Estimates only: a machine-learned model predicted what each named method would give, and no value below is a calculation or measurement. Some random noise has been added.

In this work, the complex binding energy (> 0 is attractive) for neutral defects for Au at an interstitial site neighboring Nb at an interstitial site in zincblende zinc selenide at the ML-estimated hybrid DFT (HSE06) level is 1.4 eV.
In the ML-estimated hybrid DFT (HSE06) description of the complex formed by an interstitial Ti atom and a Cr atom occupying a Sc lattice site in C-type scandium oxide, the association energy (positive if bound) for neutral pair from neutral constituents is 1.94 eV.
The ML-estimated DFT (r2SCAN) result for the segregation energy (minimum dopant energy over interface sites minus its energy within the semiconductor) of Cr at an interstitial site at the interface of ScGa₃ on Si (110) (remark: an idealized interface) is -1.75 eV.
For the H_i defect at the interface of Nb₃Pt (relaxed from COD 1538015) on Si (100) (remark: an idealized interface), ML-estimated DFT (r2SCAN) gives the interface segregation energy (lowest-energy interface site minus semiconductor bulk site) as -1.9 eV.
Within ML-estimated DFT (r2SCAN), the bulk-to-interface transfer energy (dopant energy at the best interface site minus that in the semiconductor) for an interface between Au and SiGe (100) containing an extra Cu atom between lattice sites (remark: an idealized interface) comes to -1.55 eV.
For the Eb for neutral pair from neutral constituents (positive means attraction) for the Al_Si–Sb_Si pair in zinc-blende SiGe (F-43m, an ordered alloy), the ML-estimated hybrid DFT (HSE06) value is 1.77 eV.
The table lists the ML-estimated hybrid DFT (HSE06) binding energy (positive if they attract) (between neutral defects) for F on Si's site next to Ga on Si's site in diamond cubic Si (Fd-3m) as 2.1 eV.
The dopant segregation energy (best interface site relative to the semiconductor interior, negative if the interface is preferred) that ML-estimated DFT (r2SCAN) assigns to an interface between Y₂Au (relaxed from COD 2018284) and Ge (100) containing B substituting for Ge (remark: an idealized interface) is -1.26 eV.
Based on ML-estimated hybrid DFT (HSE06), the Eb (isolated defects minus complex) for neutral pair from neutral constituents for the Cl_O–Br_O pair in α-quartz germanium dioxide is estimated at 0.1 eV.
According to ML-estimated hybrid DFT (HSE06), the binding energy of the complex (neutral defects, positive if bound) for Sr on Si's site next to interstitial Sc in zinc-blende SiGe (F-43m, an ordered alloy) equals 2.92 eV.
The relaxed work of separation (cost per unit area of detaching the film, with the impurity on the more favourable face) that ML-estimated r²SCAN+rVV10 assigns to an overlayer of Rh (111) on IrO₂ (101) with Si at a coverage of 0.27 ML at the buried interface (remark: this method has passed no lab check, and failed one on pairs that react) is 2.18 J m-2.
In this work, the segregation energy per dopant atom for the Ru₂Si/Ge (111) interface with the Zn-on-Ge substitution (remark: an idealized interface) at the ML-estimated DFT (r2SCAN) level is -1.02 eV.
In this work, the work of separation (relaxed, with the impurity staying on whichever surface gives the lower energy) for an interface holding O at 11.7 atoms per nm² between Mg (0001) and TiC (001) (remark: this method has passed no lab check, and failed one on pairs that react) at the ML-estimated r²SCAN+rVV10 level is about 0.91 J m-2.
System: a complex of the Au interstitial and Ti substituting for Zn in wurtzite zinc(II) oxide (P63mc); functional: ML-estimated hybrid DFT (HSE06); Eb (neutral defects, positive if bound): about 1.22 eV.
